ZnAg$_3$O$_2$(0001) surface (space group P$\bar{3}$m1) | ML-LDA | WF: 5.53 eV
MnCs$_2$Te$_3$(1 0 2) surface (space group Pmmn) | ML-r2SCAN+rVV10 | WF: 3.95 eV